Calculated results with some random noise added

baddeleyite-type HfO₂, O self-interstitial next to a W-on-Hf substitution
functional: approximate HSE06 hybrid DFT
remark: the host may rearrange around W_Hf–O_i(-3); the host may rearrange around W_Hf–O_i(-4)
(-4/-3) level relative to the valence band maximum: 5.58 eV

bixbyite In₂O₃, Be-on-In substitution
functional: approximate HSE06 hybrid DFT
(-1/0) level relative to the valence band maximum: 0.8 eV

zircon-type HfSiO₄, He diffusing interstitially, neutral
functional: approximate r2SCAN meta-GGA
Em along [0 0 1]: 0.14 eV

α-quartz SiO₂, K in an interstitial position next to an Al-on-Si substitution
functional: approximate HSE06 hybrid DFT
remark: the host may rearrange around Al_Si–K_i(-2); some electrons of Al_Si–K_i(-2) may be the host's own; the host may rearrange around K_i(-1)
association energy (positive means attraction) for Al_Si⁻¹ + Kᵢ⁻¹ → (Al_Si–Kᵢ)⁻²: -0.11 eV